Values estimated by a neural network:

We ran ML-DFT (r2SCAN) on Zn2V2O7 (C2/m) (remark: without LO-TO splitting) and found that its highest Γ-point phonon frequency is 956 cm-1.
When orthorhombic Na3MnH5 (Cmcm, No. 63) is calculated with ML-DFT (r2SCAN) (remark: without LO-TO splitting), the highest Γ-point phonon frequency is 1542 cm-1.
We ran ML-DFT (r2SCAN) on tetragonal RuTaO4 (I4_1md, No. 109) (remark: without LO-TO splitting) and found that its highest Γ-point phonon frequency is 831 cm-1.
We ran ML-r2SCAN+rVV10 on monoclinic Rb2Si2S5 (C2/c, No. 15) (remark: without LO-TO splitting) and found that its highest Γ-point phonon frequency is 639 cm-1.
We ran ML-DFT (r2SCAN) on orthorhombic Er2Y5Zn2Se2 (Imm2, No. 44) (remark: without LO-TO splitting) and found that its highest Γ-point phonon frequency is 213 cm-1.
When triclinic SrScV4Ag2RhO15 (P1, No. 1) is calculated with ML-PBE0 (remark: without LO-TO splitting), the highest Γ-point phonon frequency is 952 cm-1.
We ran ML-r2SCANh on tetragonal MgNb2ZnSb2O12 (P4_22_12, No. 94) (remark: without LO-TO splitting) and found that its highest Γ-point phonon frequency is 870 cm-1.
We ran ML-DFT (r2SCAN) on Rb3HfGaBiSbO9 (I222) (remark: without LO-TO splitting) and found that its highest Γ-point phonon frequency is 762 cm-1.
We ran ML-DFT (r2SCAN) on cubic PdRuS2O2 (P-43m, No. 215) (remark: without LO-TO splitting) and found that its highest Γ-point phonon frequency is 643 cm-1.
When Ce3MnGaS7 (P63) is calculated with ML-DFT (r2SCAN) (remark: without LO-TO splitting), the highest Γ-point phonon frequency is 377 cm-1.
When orthorhombic La2MoN4 (Fddd, No. 70) is calculated with ML-DFT (r2SCAN) (remark: without LO-TO splitting), the highest Γ-point phonon frequency is 876 cm-1.
When triclinic Ga11O15N (P1, No. 1) is calculated with ML-DFT (r2SCAN) (remark: without LO-TO splitting), the highest Γ-point phonon frequency is 799 cm-1.
We ran ML-DFT (r2SCAN) on tetragonal Pt3Si (I4/mcm, No. 140) (remark: without LO-TO splitting) and found that its highest Γ-point phonon frequency is 388 cm-1.
We ran ML-PBE0 on rhombohedral HgTiO3 (mercury titanate) (R-3, No. 148) (remark: without LO-TO splitting) and found that its highest Γ-point phonon frequency is 685 cm-1.
When hexagonal Ba5Sr2Ta3O15 (P6_3mc, No. 186) is calculated with ML-DFT (r2SCAN) (remark: without LO-TO splitting), the highest Γ-point phonon frequency is 818 cm-1.
When monoclinic Sb2O5 (antimonic oxide) (C2/c, No. 15) is calculated with ML-DFT (r2SCAN) (remark: without LO-TO splitting), the highest Γ-point phonon frequency is 856 cm-1.